| Crystal | Functional | Remark | Schottky barrier to the conduction band [eV] |
|---|---|---|---|
| Fm$\bar{3}$m VH$_{2}$(111) on top of C2/c ZnSiO$_{3}$(100) | ML-r2SCAN+rVV10 with HSE06 band edges | this method failed a lab check | 2.23 |
| Fm$\bar{3}$m DyH$_{2}$(111) on top of F$\bar{4}$3m ZnSe(111)B, lattice match 4 | ML-r2SCAN+rVV10 with HSE06 band edges | this method failed a lab check; 4f levels left out | 0.55 |
| Im-3m Nb(110) on P212121 Ag2SiO3(010) | ML-r2SCAN+rVV10 with HSE06 band edges | this method failed a lab check | 0.29 |
| R32 Ni$_{3}$Se$_{2}$(10$\bar{1}$1) on top of P$\bar{1}$ Mg$_{2}$V$_{2}$O$_{7}$(001) | ML-r2SCAN+rVV10 with HSE06 band edges | this method failed a lab check | 0.54 |
| P6$_{3}$/mcm Sc$_{5}$Si$_{3}$(10$\bar{1}$0) on top of Fm$\bar{3}$m LaP(100) | ML-r2SCAN+rVV10 with HSE06 band edges | this method failed a lab check | -0.47 |
| Im-3m Nb(100) on F-43m BP(110) | ML-r2SCAN+rVV10 with HSE06 band edges | this method failed a lab check | 1.16 |
| Fm$\bar{3}$m LaS(100) on top of Fm$\bar{3}$m RbCl(100), lattice match 2 | ML-r2SCAN+rVV10 with HSE06 band edges | this method failed a lab check | 0.47 |
| Pm-3m YbHg(110) on Fm-3m GeTe(110) | ML-r2SCAN+rVV10 with HSE06 band edges | this method failed a lab check | 0.21 |
| Fd$\bar{3}$m TiW(100) [bcc (100)] on top of I$\bar{4}$2m Ag$_{2}$ZnSnS$_{4}$(001) | ML-r2SCAN+rVV10 with HSE06 band edges | this method failed a lab check | 0.45 |
| P-6m2 MoC(10-10) on C2221 BaNb2O6(021) | ML-r2SCAN+rVV10 with HSE06 band edges | this method failed a lab check | 0.90 |
| P63/mmc C(0001) on P212121 BaGeO3(001) | ML-r2SCAN+rVV10 with HSE06 band edges | this method failed a lab check | 3.13 |
| Fm$\bar{3}$m CoSi$_{2}$(111) on top of I4/mcm KN$_{3}$(112) | ML-r2SCAN+rVV10 with HSE06 band edges | this method failed a lab check | 2.59 |
| Im$\bar{3}$m Ta(110) on top of R$\bar{3}$c RhF$_{3}$(01$\bar{1}$2) | ML-r2SCAN+rVV10 with HSE06 band edges | this method failed a lab check | 1.37 |
| I4/m Ta$_{4}$N$_{5}$(100) on top of P$\bar{4}$2m AgIn$_{5}$Se$_{8}$(001) | ML-r2SCAN+rVV10 with HSE06 band edges | this method failed a lab check | 0.23 |
| Pnnm CrB4(101) on Pmc21 AlInN2(010) [wurtzite (10-10)] | ML-r2SCAN+rVV10 with HSE06 band edges | this method failed a lab check | 0.38 |
| Pm$\bar{3}$m Fe$_{4}$N(100) on top of P4/nmm Bi$_{2}$OS$_{2}$(001) | ML-r2SCAN+rVV10 with HSE06 band edges | this method failed a lab check | -0.36 |
| Fm-3m Co2MnSn(111) on I-42d SiO2(110) | ML-r2SCAN+rVV10 with HSE06 band edges | this method failed a lab check | 3.26 |
| R$\bar{3}$m Bi(01$\bar{1}$5) on top of P6$_{3}$/mmc K$_{3}$Sb(0001) | ML-r2SCAN+rVV10 with HSE06 band edges | this method failed a lab check | 0.26 |
| Im$\bar{3}$m Na(100) on top of P$\bar{4}$m2 InGaSb$_{2}$(112) [zincblende (110)] | ML-r2SCAN+rVV10 with HSE06 band edges | this method failed a lab check | -0.08 |
| Fm$\bar{3}$m LaMg$_{3}$(110) on top of Fm$\bar{3}$m CdF$_{2}$(110) | ML-r2SCAN+rVV10 with HSE06 band edges | this method failed a lab check | -0.07 |
| Fm$\bar{3}$m Al(111) on top of Fm$\bar{3}$m NaF(100), lattice match 2 | ML-r2SCAN+rVV10 with HSE06 band edges | this method failed a lab check | 2.56 |
| P63/mmc Ti2AlC(0001) on Pnna BiTaO4(010) | ML-r2SCAN+rVV10 with HSE06 band edges | this method failed a lab check | 0.95 |
| R-3m PtCoO2(01-12) on Fd-3m Y2Ti2O7(100) | ML-r2SCAN+rVV10 with HSE06 band edges | this method failed a lab check | 1.55 |
| Fm-3m YB12(110) on P4/nmm CaHBr(001) | ML-r2SCAN+rVV10 with HSE06 band edges | this method failed a lab check | 1.78 |
| P4/mmm MnPt(110) on top of R$\bar{3}$c Al$_{2}$O$_{3}$(0001) | ML-r2SCAN+rVV10 with HSE06 band edges | this method failed a lab check | 4.47 |
| P4$_{2}$/mnm IrO$_{2}$(100) on top of C2/c Ta$_{2}$O$_{5}$(100) | ML-r2SCAN+rVV10 with HSE06 band edges | this method failed a lab check | 2.16 |
| Fm$\bar{3}$m PrH$_{2}$(110) on top of P6$_{3}$/mmc ScAl$_{3}$C$_{3}$(0001) | ML-r2SCAN+rVV10 with HSE06 band edges | this method failed a lab check; 4f levels left out | 0.36 |
| R$\bar{3}$m PtCoO$_{2}$(01$\bar{1}$2) on top of F$\bar{4}$3m NbRuSb(100) | ML-r2SCAN+rVV10 with HSE06 band edges | this method failed a lab check | 0.47 |
| P2$_{1}$/c MoO$_{2}$(10$\bar{1}$) on top of Fm$\bar{3}$m RbBr(100) | ML-r2SCAN+rVV10 with HSE06 band edges | this method failed a lab check | 3.30 |
| Pa-3 CoS2(100) on P-3m1 SnS2(0001) | ML-r2SCAN+rVV10 with HSE06 band edges | this method failed a lab check | 0.25 |
| Pm-3n W(111) on I4/mmm Sr3Ti2O7(001), fit 2 | ML-r2SCAN+rVV10 with HSE06 band edges | this method failed a lab check | 0.00 |
| R-3m LiCoO2(10-14) with a Pm-3m LaPd3(100) overlayer | ML-r2SCAN+rVV10 with HSE06 band edges | this method failed a lab check | 1.80 |